Machine-learning estimates, not calculations

Crystal	Theory	Remark	Work of separation [J/m²]
R-3c Ti2O3(0001)/F-43m ZrCoBi(110) junction	ML-estimated r²SCAN+rVV10	this method failed a lab check: work of separation	2.3
Sn-terminated CaSnO3(010)/Hf(0001) interface	ML-estimated r²SCAN+rVV10	this method failed a lab check: a work of adhesion's change between two substrates	5
P6_3/mmc VP(10-10)/P-3m1 Hf2N2S(0001) junction	ML-estimated r²SCAN+rVV10	this method failed a lab check: work of separation	1.2
F-43m TiPtSn(100)/F-43m LiAlSi(110) junction	ML-estimated r²SCAN+rVV10	-	2.1
P-4m2 InGaSb2(001) [zincblende (100)] on I4/mcm RbN3(001)	ML-estimated r²SCAN+rVV10	-	0.6
Pm-3m YPt3(100)/P2_1/m Ir4Si5(001) junction	ML-estimated r²SCAN+rVV10	-	4.8
Pm-3m VIr3(100)/P6_3/mmc Ti2GaC(0001) junction	ML-estimated r²SCAN+rVV10	-	6.4
Pm-3m SrHg(100)/P2_1/c Ba2TiO4(001) junction	ML-estimated r²SCAN+rVV10	this method failed a lab check: work of separation	0.8
Amm2 BaTiO3(100) on P-3m1 La2O2S(01-11)	ML-estimated r²SCAN+rVV10	-	1.5
P6_3/mmc C(0001)/Pm-3m NbO(110) junction	ML-estimated r²SCAN+rVV10	-	0.5
Fm-3m TiN(100)/Pmmn TaNi3(001) junction	ML-estimated r²SCAN+rVV10	-	2.7
I4/m Nb5Se4(100) on Cmcm LaRh(111)	ML-estimated r²SCAN+rVV10	-	1.1
P6_3/mmc Tc(0001)/Pnnm PtGe2(010) junction	ML-estimated r²SCAN+rVV10	-	3.1
Pbcn Mo2C(101)/P6_3/mmc Ti2AlC(0001) junction	ML-estimated r²SCAN+rVV10	-	4.6
P4_2/mnm IrO2(100)/F-43m LuNiSb(110) junction	ML-estimated r²SCAN+rVV10	this method failed a lab check: work of separation	3.7
Fm-3m Au(110)/Cmcm NiB(010) junction	ML-estimated r²SCAN+rVV10	-	2.7
P6_3/mmc Ta3AlC2(0001)/Fm-3m PbTe(100) junction	ML-estimated r²SCAN+rVV10	this method failed a lab check: work of separation	2.2
P6/mmm YGa2(0001) on Fm-3m ZrO2(111)	ML-estimated r²SCAN+rVV10	this method failed a lab check: work of separation	1.5
P4/mbm YB4(001)/I4/mmm Sr4As2O(001) junction	ML-estimated r²SCAN+rVV10	this method failed a lab check: work of separation	3
CoSi2(110)/RuAl(110) interface	ML-estimated r²SCAN+rVV10	this method has passed no lab check, and failed one on pairs that react	4.2
Pm-3m PaIr3(111)/Fm-3m BaF2(111) junction	ML-estimated r²SCAN+rVV10	this method failed a lab check: work of separation	0.9
Al(001) on Mo-ended Mo3Si(110) (A15 structure)	ML-estimated r²SCAN+rVV10	this method has passed no lab check, and failed one on pairs that react	4.4
P6_3/mmc Zr(10-10)/Fm-3m LaSb(100) junction	ML-estimated r²SCAN+rVV10	-	2
P4_12_12 Ti5Si4(101)/Pm-3m ScPt(110) junction	ML-estimated r²SCAN+rVV10	-	3
Fm-3m Pb(111)/R-3m Ca2Pt3O8(0001) junction	ML-estimated r²SCAN+rVV10	this method failed a lab check: work of separation	1.1
P-43m Cu3NbSe4(110)/Pna2_1 BiInO3(100) junction	ML-estimated r²SCAN+rVV10	-	0.9
P63/mmc AuSn(10-10) on P4/mbm Hf3Si2(100)	ML-estimated r²SCAN+rVV10	-	2.7
I4_1/amd YSi2(001)/I4/mmm TiAl3(001) junction	ML-estimated r²SCAN+rVV10	-	3.9
Fm-3m VN(100)/P-4m2 AlInAs2(112) [zincblende (110)] junction	ML-estimated r²SCAN+rVV10	this method failed a lab check: work of separation	0.9
Fm-3m InTe(100)/I4_1/amd Mo2N(101) junction	ML-estimated r²SCAN+rVV10	-	2.6
P4/mmm Sr2Nb5O9(001)/Fm-3m Co2FeAl(100) junction	ML-estimated r²SCAN+rVV10	-	3.1
P4_12_12 SiO2(100)/P6_3/mmc MnTe(10-10) junction	ML-estimated r²SCAN+rVV10	-	1.9